Learned estimates of DFT results for materials that may not exist:

Calculations on Ca3TeO6 (space group P21/c) (at 300 K) with ML-r2SCAN yield a phonon thermal conductivity of the isotopically pure crystal of 3.3 W/(m K).
With ML-r²SCAN+rVV10, we obtain for amorphous Si52B34Al14 oxide (remark: a learned potential made the glass) a ΔE_f of -2.84 eV atom⁻¹.
Calculations on Pt3Tl4S6 (space group #1) (T/K = 300) with ML-r²SCAN+rVV10 yield a phonon thermal conductivity of the isotopically pure crystal of 0.58 W/(m K).
With ML-r2SCAN, we obtain for amorphous Fe47Co30B23 (remark: a learned potential made the glass) a ΔE_f of 0.00 eV atom⁻¹.